Machine-learning estimates, not calculations

At the surrogate r²SCAN+rVV10 level, PaAs(100) on top of orthorhombic CaSnO3(010) (remark: this method failed a lab check: work of separation) shows a separation work of 2.99 J/m².
At the surrogate r²SCAN+rVV10 level, TmAu(100) on top of PtSi(011) shows a separation work of 3.47 J/m².
At the surrogate r²SCAN+rVV10 level, Cmcm InVO4(010) on P-3m1 CaZn2P2(0001) shows a separation work of 0.79 J/m².
At the surrogate r²SCAN+rVV10 level, Ti3B4(001) on top of Ti6O(10-10) shows a separation work of 3.49 J/m².
At the surrogate r²SCAN+rVV10 level, Cr(110)/Ta-terminated TaB2(0001) (remark: this method has passed no lab check, and failed one on pairs that react) shows an ideal work of separation (W_sep) of 5.01 J/m².
According to surrogate r²SCAN+rVV10, Fm-3m HfN(100) on Im-3m Na(100) has a separation work of 0.58 J/m².
According to surrogate r²SCAN+rVV10, TiAl(001) on top of NiSb2(010) has a separation work of 3.34 J/m².
According to surrogate r²SCAN+rVV10, Pd(111)/quartz-structured SiO2(0001) (remark: this method failed a lab check: a work of adhesion's change between two substrates) has an ideal work of separation (W_sep) of 0.42 J/m².
According to surrogate r²SCAN+rVV10, Nb2Se(001) on top of AgYTe2(101) (remark: this method failed a lab check: work of separation) has a separation work of 0.72 J/m².
At the surrogate r²SCAN+rVV10 level, Al4C3(0001) on top of LiI(110) shows a separation work of 0.29 J/m².
According to surrogate r²SCAN+rVV10, ZrIr3(100) on top of Pb(110) has a separation work of 3.08 J/m².
According to surrogate r²SCAN+rVV10, Ta(110) on Ga2O3(0001) (corundum structure) (remark: this method failed a lab check: a work of adhesion's change between two substrates) has an ideal work of separation (W_sep) of 1.93 J/m².
At the surrogate r²SCAN+rVV10 level, Pa-3 RuTe2(100) on F-43m GaP(110) shows a separation work of 1.08 J/m².
At the surrogate r²SCAN+rVV10 level, Cs2ZrCl6(110) on top of CdF2(110) shows a separation work of 0.31 J/m².
According to surrogate r²SCAN+rVV10, Cmcm Pd3Te2(010) on P212121 GeF2(100) (remark: this method failed a lab check: work of separation) has a separation work of 0.58 J/m².
According to surrogate r²SCAN+rVV10, ScNi2(111) on top of KNdS2(0001) (remark: this method failed a lab check: work of separation) has a separation work of 0.52 J/m².
According to surrogate r²SCAN+rVV10, VTc(110) on top of Pb(111) has a separation work of 2.47 J/m².
According to surrogate r²SCAN+rVV10, Pt2B(0001) on top of GaAs(111)B (remark: this method failed a lab check: work of separation) has a separation work of 2.57 J/m².
At the surrogate r²SCAN+rVV10 level, Co(0001)/N-terminated Ta2N(−12−11) (remark: this method has passed no lab check, and failed one on pairs that react) shows an ideal work of separation (W_sep) of 3.78 J/m².
According to surrogate r²SCAN+rVV10, Pmmn Cu3Al(001) on Fm-3m Li2S(111) (remark: this method failed a lab check: work of separation) has a separation work of 0.65 J/m².
At the surrogate r²SCAN+rVV10 level, CrB(010) on top of BaCu2S2(100) (remark: this method failed a lab check: work of separation) shows a separation work of 3 J/m².
At the surrogate r²SCAN+rVV10 level, Ta(100) on top of RbHoO2(10-11) (remark: this method failed a lab check: work of separation) shows a separation work of 1.5 J/m².
According to surrogate r²SCAN+rVV10, Nb3Pt(111) on top of ThS2(001) (remark: this method failed a lab check: work of separation) has a separation work of 2.34 J/m².
At the surrogate r²SCAN+rVV10 level, Cu3Au(111)/MgB2(10−11) (remark: this method has passed no lab check, and failed one on pairs that react) shows an ideal work of separation (W_sep) of 2.68 J/m².